At the ML-HSE level, Na14Al7B6H45 (C2/c) shows an estimated band gap of 4.21 eV.
At the ML-HSE level, Ca3La3Hg6S13F7 (P1) shows an estimated band gap of 2.18 eV.
According to ML-HSE, Pd3GeO8 (P21/c) has an estimated band gap of 1.61 eV.
According to ML-HSE, HgIrO3 (Cmmm) has an estimated band gap of 0.00 eV.
According to ML-HSE, Ba3CuSb2O9 (Cc) has an estimated band gap of 2.72 eV.
According to ML-HSE, Li4CaIn2GeTe4S4 (P-42m) has an estimated band gap of 1.82 eV.
At the ML-DD-r²SCANH with spin-orbit coupling level, Sr2Ta2O7 (P4/mcc) shows an estimated band gap of 4.93 eV.
According to ML-HSE, Nd4N2Te3 (P21/c) (remark: 4f levels left out) has an estimated band gap of 1.95 eV.